Estimates for ideal, clean interfaces

Q: What does estimated r2SCAN+rVV10 give for orthorhombic Cr3C2(101)/cubic Li(110)?
A: The W_sep is 2.14 J/m2.